Machine-learning estimates, not calculations

1. β-gallium(III) oxide, Ag substituting for Ga neighboring interstitial Li: surrogate HSE06 hybrid DFT pair binding energy for neutral defects (energy released on pairing) 3.52 eV
2. tetragonal tin monoxide, Fe substituting for Sn neighboring interstitial Co: estimated HSE06 hybrid DFT pair binding energy for Fe<sub>Sn</sub> (q = 0) + Co<sub>i</sub> (q = +1) ⇌ (Fe<sub>Sn</sub>-Co<sub>i</sub>) (q = +1) (energy released on pairing) 0.28 eV
3. InGaZnO<sub>4</sub> (IGZO) (No. 10), B substituting for Zn neighboring interstitial H, alloy with ordered site occupancy: ML-HSE06 hybrid DFT pair binding energy for Fermi energy at the conduction band edge (energy released on pairing) 0.19 eV
4. monoclinic hafnia (No. 14), Ta substituting for Hf neighboring interstitial Cu: ML-HSE06 hybrid DFT pair binding energy for Ta<sub>Hf</sub> (q = 0) + Cu<sub>i</sub> (q = 0) ⇌ (Ta<sub>Hf</sub>-Cu<sub>i</sub>) (q = 0) (energy released on pairing) 0.66 eV
5. bixbyite indium(III) oxide (No. 206), S substituting for O neighboring Zr substituting for In: ML-HSE06 hybrid DFT pair binding energy for neutral defects (energy released on pairing) -0.25 eV
6. cubic gallium arsenide, Ag substituting for Ga neighboring In substituting for Ga: ML-predicted HSE06 hybrid DFT pair binding energy for Fermi energy at the conduction band edge (energy released on pairing) -0.03 eV
7. α-quartz silica (No. 154), S substituting for O neighboring Y substituting for Si: ML-estimated HSE06 hybrid DFT pair binding energy for S<sub>O</sub> (q = +1) + Y<sub>Si</sub> (q = +2) ⇌ (S<sub>O</sub>-Y<sub>Si</sub>) (q = +3) (energy released on pairing) 4.07 eV
8. c-silicon, substitutional Cl impurity neighboring interstitial C: ML-HSE06 hybrid DFT pair binding energy for Fermi energy at mid-gap (energy released on pairing) 2.88 eV
9. cubic scandia, As substituting for O neighboring interstitial H: ML-predicted HSE06 hybrid DFT pair binding energy for As<sub>O</sub> (q = +3) + H<sub>i</sub> (q = +1) ⇌ (As<sub>O</sub>-H<sub>i</sub>) (q = +4) (energy released on pairing) -0.25 eV
10. C (carbon) (No. 227), substitutional Sb impurity neighboring a C vacancy: ML-estimated HSE06 hybrid DFT pair binding energy for Fermi energy at mid-gap (energy released on pairing) 9.46 eV
11. molybdenite (molybdenum disulphide) (No. 194), As substituting for Mo neighboring P substituting for S: ML-HSE06 hybrid DFT pair binding energy for Fermi energy at the conduction band edge (energy released on pairing) -0.26 eV
12. h-BN (P63/mmc), S on N's site next to interstitial Cr: ML-estimated HSE06 hybrid DFT pair binding energy for S<sub>N</sub> (q = +1) + Cr<sub>i</sub> (q = +2) ⇌ (S<sub>N</sub>-Cr<sub>i</sub>) (q = +3) (energy released on pairing) -2.01 eV